## CoInO3 (P63/mmc)
ML-r2SCAN meta-GGA results
remark: without LO-TO splitting
highest optical phonon frequency at Γ: 708 cm-1

## SrTiPd$_2$ (P4/mmm)
ML-r2SCAN meta-GGA results
plasma frequency: 3.83 eV